Estimated by a model fitted to DFT

compound; method; remark; work of separation [J/m2]
orthorhombic Cr3C(010) deposited on orthorhombic NiGe(001); surrogate r²SCAN+rVV10; -; 4.22
Fm-3m Co(110) on R-3m RbTbSe2(10-14); surrogate r²SCAN+rVV10; this method failed a lab check: work of separation; 1.24
Pm-3m TbZn(111) on I4/mcm Ta5Ge3(110); surrogate r²SCAN+rVV10; -; 3.38
P21/m TiS3(101) on Fm-3m SrO(100); surrogate r²SCAN+rVV10; -; 0.46
tetragonal Ni3P(110) deposited on rhombohedral Sb2Te3(0001); surrogate r²SCAN+rVV10; this method failed a lab check: work of separation; 0.97
P42/nmc ZrO2(100) on I41/a ZrGeO4(001); surrogate r²SCAN+rVV10; -; 1.2
orthorhombic Pd7Se4(010) deposited on cubic VN(100); surrogate r²SCAN+rVV10; -; 1.56
orthorhombic Bi2SiO5(110) deposited on rhombohedral LaAlO3(01-12); surrogate r²SCAN+rVV10; -; 1.61
R-3m RbHoSe2(0001) on P-3m1 Ac2O3(0001); surrogate r²SCAN+rVV10; -; 0.16
Fm-3m Rh(100) on I4/m Ba2CaWO6(001); surrogate r²SCAN+rVV10; this method failed a lab check: work of separation; 1.56
cubic CdTe(110) deposited on tetragonal TbVO4(100); surrogate r²SCAN+rVV10; -; 0.48
cubic YNi2(100) deposited on orthorhombic LiB3O5(100); surrogate r²SCAN+rVV10; this method failed a lab check: work of separation; 1.59
Pbam Y4C5(010) on P-4m2 HgCdTe2(100) [zincblende (110)]; surrogate r²SCAN+rVV10; this method failed a lab check: work of separation; 1.72
monoclinic Hf2Te(100) deposited on hexagonal Sr(0001); surrogate r²SCAN+rVV10; -; 1.24
hexagonal AuSn(10-10) deposited on tetragonal PdHg(110); surrogate r²SCAN+rVV10; -; 1.49
hexagonal YbSi2(10-11) deposited on cubic ScSe(100); surrogate r²SCAN+rVV10; -; 1.14
hexagonal Ti(0001) deposited on tetragonal SmSF(001); surrogate r²SCAN+rVV10; this method failed a lab check: work of separation; 2.56
cubic PtSn2(111) deposited on tetragonal InGaP2(001) [zincblende (100)]; surrogate r²SCAN+rVV10; this method failed a lab check: work of separation; 1.1
rhombohedral HgIn(01-12) deposited on orthorhombic Co2Si(100); surrogate r²SCAN+rVV10; -; 2.54
hexagonal Zr2InN(0001) deposited on cubic CuAu3(110); surrogate r²SCAN+rVV10; -; 3.76
hexagonal RhTe(10-11) deposited on orthorhombic PdSi(111); surrogate r²SCAN+rVV10; -; 2.73
hexagonal Mn5Ge3(10-10) deposited on orthorhombic Mo2C(010); surrogate r²SCAN+rVV10; -; 3.45
I4/mmm Y2BiO2(001) on Pm-3m ScPt3(100); surrogate r²SCAN+rVV10; -; 3.63
Al(001)/Ca-terminated CaZrO3(010) (orthorhombic perovskite structure) interface; surrogate r²SCAN+rVV10; this method failed a lab check: a work of adhesion's change between two substrates; 1.23
monoclinic Ir4Si5(001) deposited on tetragonal LaOF(101); surrogate r²SCAN+rVV10; this method failed a lab check: work of separation; 1.58
tetragonal TiAl(110) deposited on cubic Li(110); surrogate r²SCAN+rVV10; -; 1.75
hexagonal Ti3AlC2(0001) deposited on cubic InP(111)B; surrogate r²SCAN+rVV10; this method failed a lab check: work of separation; 3.66
P63/mmc Pt2B(0001) on F-43m GaAs(111)A; surrogate r²SCAN+rVV10; this method failed a lab check: work of separation; 2.11
Fm-3m Au(111) on R-3m B13C2(0001); surrogate r²SCAN+rVV10; -; 2.64
monoclinic Ca3WO6(010) deposited on orthorhombic YScO3(100); surrogate r²SCAN+rVV10; -; 2.92
I41md TaP(101) on C2/m SrBi2O4(100); surrogate r²SCAN+rVV10; this method failed a lab check: work of separation; 0.96
cubic MgSc2S4(110) deposited on orthorhombic Rb2S3(100); surrogate r²SCAN+rVV10; -; 0.81